# Machine-learning estimates for materials that may not exist (not simulated directly)

With ML-DFT-r2SCAN, we obtain for PtP4 [P4/nbm] an Im ε_inter at ħω = 1.5 eV of 13. Calculations on La₄As₃Po [I4/mmm] with ML-DFT-r2SCAN yield an Im ε_inter at ħω = 1.5 eV of 1.6. With ML-DFT-r2SCAN, we obtain for Ga₄NiSc₅ [P4/mmm] an Im ε_inter at ħω = 1.5 eV of 30. Calculations on InIrBa [C2/m] with ML-DFT-r2SCAN yield an Im ε_inter at ħω = 1.5 eV of 15. Calculations on Pd₃Al₂Zr₁₂Ca [P6̄m2] with ML-DFT-r2SCAN yield an Im ε_inter at ħω = 1.5 eV of 30. Calculations on TaTiN₂ [P3̄m1] with ML-DFT-r2SCAN yield an Im ε_inter at ħω = 1.5 eV of 18. With ML-DFT-r2SCAN, we obtain for LaSi₄Ga [Cmmm] an Im ε_inter at ħω = 1.5 eV of 27. Calculations on In₂NiSc [P4/mmm] with ML-DFT-r2SCAN yield an Im ε_inter at ħω = 1.5 eV of 19. With ML-DFT-r2SCAN, we obtain for Pt₅Rh₆Ga [Cmmm] an Im ε_inter at ħω = 1.5 eV of 40. Calculations on AgUGe₂ [P4/mmm] with ML-DFT-r2SCAN yield an Im ε_inter at ħω = 1.5 eV of 31. Calculations on NbTaSr₂C₅ [Cmc2₁] with ML-DFT-r2SCAN yield an Im ε_inter at ħω = 1.5 eV of 10. With ML-r2SCAN+rVV10, we obtain for Tl₂AgTe₄ [Fd3̄m] an Im ε_inter at ħω = 1.5 eV of 8. Calculations on Sn₄SbTe₃ [I4/mmm] with ML-r2SCAN+rVV10 yield an Im ε_inter at ħω = 1.5 eV of 65. Calculations on Ca4MgIr10 [P6/mmm] with ML-DFT-r2SCAN yield an Im ε_inter at ħω = 1.5 eV of 39. With ML-DFT-r2SCAN, we obtain for Hf3Al3Zn3Pd3Pt [Pm] an Im ε_inter at ħω = 1.5 eV of 25. With ML-DFT-r2SCAN, we obtain for CaCo3 [R-3m] an Im ε_inter at ħω = 1.5 eV of 26. Calculations on La₆As₃TeSe₂ [C2/m] with ML-DFT-r2SCAN yield an Im ε_inter at ħω = 1.5 eV of 0.50. Calculations on Ca₂Rh₄NiFe [P4/mmm] with ML-DFT-r2SCAN yield an Im ε_inter at ħω = 1.5 eV of 32. Calculations on IrRu₃ [I4/mmm] with ML-DFT-r2SCAN yield an Im ε_inter at ħω = 1.5 eV of 45. With ML-DFT-r2SCAN, we obtain for Sc2Zn2Ti [I4/mmm] an Im ε_inter at ħω = 1.5 eV of 25. With ML-DFT-r2SCAN, we obtain for RuGe [P6₃/mmc] an Im ε_inter at ħω = 1.5 eV of 19. With ML-DFT-r2SCAN, we obtain for IrSc₂Ge₃ [P6₃/mmc] an Im ε_inter at ħω = 1.5 eV of 23. With ML-DFT-r2SCAN, we obtain for Sr3Hf4Mn3Cu6Rh4 [I-4m2] an Im ε_inter at ħω = 1.5 eV of 23. Calculations on Ga₄IrNi₃La₂ [P4̄m2] with ML-DFT-r2SCAN yield an Im ε_inter at ħω = 1.5 eV of 23.